Estimates, from a fitted model

# ML-estimated band gap [electron volts]
Ca3CsB3Ni3F4O9 = 4.1
aluminum indium arsenide Al0.02In0.98As (space group No. 216) = 0.44
SrTl3VSe4S = 1.3
GeS0.12Se0.88 = 1.2
aluminum tin zinc sulfide Al1.84Sn0.16ZnS4 = 3.4
Ge0.92Si0.08S = 1.7
Na6O16P4Pb3 = 4.5
Sr1.6Eu0.4GeSe4 = 2.0
chromium vanadium tantalum oxide CrV0.7Ta0.3O4 = 2.4
Sm1.6Y0.4O3 = 5.0
YbInSe3 = 1.3
potassium praseodymium lanthanum selenide KPr0.3La0.7Se2 = 2.9
Ag2GeMgSe4 = 1.9
ZnSiSb2 = 1.2
cesium copper oxide CsCu6O4 = 1.9
Na3SBrO4 = 6.2